ML-DFT (r2SCAN) predicts that the (10-1) LiCuMgSiS4 surface in P21 has a surface energy per unit area of 0.4 J m-2.
ML-r²SCAN+rVV10 gives the (10-1) Mg3GeS3 surface in P-1 a surface energy per unit area of 0.6 J m-2.
ML-DFT (r2SCAN) predicts that the (10-11) surface of BaCa2 in P6/mmm has a surface energy per unit area of 0.4 J m-2.
ML-DFT (r2SCAN) predicts that the (010) surface of La-Pt-Cu-Au compound LaPt3Cu6Au3 in Imm2 has a surface energy per unit area of 1.4 J m-2.
ML-DFT (r2SCAN) predicts that the (100) surface of ZnGeAs2 in Pna21 has a surface energy per unit area of 0.6 J m-2.
ML-DFT (PBEsol) predicts that the (001) surface of Sn-Re-Al compound SnRe2Al in P4mm has a surface energy per unit area of 1.0 J m-2.
ML-DFT (r2SCAN) gives the (210) surface of Hf3PtBr in Pnma a surface energy per unit area of 1.1 J m-2.
ML-r²SCAN+rVV10 predicts that the (010) Fe3Te2Se surface in Cc has a surface energy per unit area of 0.5 J m-2.
ML-DFT (PBEsol) predicts that the (010) surface of strontium titanium nitride (SrTi2N3) in Immm has a surface energy per unit area of 1.3 J m-2.
ML-DFT (r2SCAN) gives the (11-20) Zr6ON2 surface in R3m a surface energy per unit area of 2.0 J m-2.
ML-r²SCAN+rVV10 gives the (100) surface of chromium rhodium sulfide (CrRhS3) in P21/m a surface energy per unit area of 0.8 J m-2.
ML-DFT (r2SCAN) predicts that the (001) surface of ruthenium iron silicide (Ru7FeSi16) in Pmm2 has a surface energy per unit area of 2.0 J m-2.
ML-r²SCAN+rVV10 predicts that the (11-21) Hf3Nb3Si2As4Ru6 surface in P-62m has a surface energy per unit area of 2.1 J m-2.
ML-DFT (r2SCAN) gives the (331) ordered K0.5Na0.5TcO3 surface in Fm-3m a surface energy per unit area of 1.0 J m-2.
ML-r²SCAN+D4 predicts that the (31-1) ordered In0.6Ga0.4S surface in C2/m has a surface energy per unit area of 0.3 J m-2.
ML-DFT (r2SCAN) gives the (131) surface of W-Mn compound WMn in Cmcm a surface energy per unit area of 2.8 J m-2.
ML-DFT (PBEsol) gives the (10-10) Ti3AuCN surface in P-3m1 a surface energy per unit area of 2.0 J m-2.
ML-DFT (r2SCAN) gives the (0001) LaSi4Te2 surface in P-3m1 a surface energy per unit area of 0.0 J m-2.
ML-DFT (r2SCAN) gives the (100) surface of lanthanum molybdenum oxide (LaMoO4) in Cmcm a surface energy per unit area of 0.6 J m-2.
ML-DFT (r2SCAN) predicts that the (101) surface of zinc beryllium telluride (Zn3Be2Te5) in I-4m2 has a surface energy per unit area of 0.4 J m-2.
ML-DFT (r2SCAN) predicts that the (001) Y2LuSiI3O14 surface in P-1 has a surface energy per unit area of 0.6 J m-2.
ML-DFT (r2SCAN) predicts that the (101) surface of europium beryllium oxide (Eu3BeO5) in Pnma has a surface energy per unit area of 1.0 J m-2.
ML-DFT (r2SCAN) predicts that the (301) surface of barium gadolinium magnesium oxide (BaGd2MgO5) in P4/mbm has a surface energy per unit area of 1.2 J m-2.
ML-DFT (r2SCAN) gives the (11-20) surface of Ti2RhAl3 in P63/mmc a surface energy per unit area of 1.9 J m-2.